Neural-network predictions for possibly hypothetical materials

* ScTiPd₄(110) surface in F4̄3m: ML-r²SCAN surface energy 1.5 J/m²
* Ti3CO in C2/c, (110) surface: ML-r²SCAN surface energy 2.2 J/m²